Surrogate-model predictions

- TiN(001) on MoC(10−11) (tungsten carbide structure): estimated r²SCAN+rVV10 (remark: this method has passed no lab check, and failed one on pairs that react) ideal work of separation 2.4 J/m²
- rhombohedral CsICl2(01-12) covered by hexagonal La(0001): estimated r²SCAN+rVV10 (remark: this method failed a lab check: work of separation) ideal work of separation 2.6 J/m²
- orthorhombic PbZrO3(001) covered by TaN(10-10) (P-6m2): estimated r²SCAN+rVV10 (remark: this method failed a lab check: work of separation) ideal work of separation 1.8 J/m²
- Cmcm YGe3(010) on I41md NbAs(001): estimated r²SCAN+rVV10 ideal work of separation 4.2 J/m²
- Pnma NiGe(001) on Fm-3m InTe(100): estimated r²SCAN+rVV10 ideal work of separation 1 J/m²
- hexagonal MgB2(0001) covered by cubic ZrIr3(111): estimated r²SCAN+rVV10 ideal work of separation 5.3 J/m²
- cubic TbHg(110) covered by cubic HoTl(111): estimated r²SCAN+rVV10 ideal work of separation 2.1 J/m²
- cubic Cu3Au(111) covered by trigonal Ti6O(0001): estimated r²SCAN+rVV10 ideal work of separation 4 J/m²